Calculated results with some random noise added

Crystal	Symmetry	Case	Theory	Acceptor ionization energy (0/-) [eV]
α-quartz SiO2	P3221	S on O's site next to interstitial F	approximate DFT-HSE06	3.64